Output of a DFT surrogate for real and hypothetical materials (not simulated directly)

[ML-hybrid DFT (HSE06)] TiO2 (P4_12_12), (100) slab, from the bulk band edges: ionization potential = 8.70 eV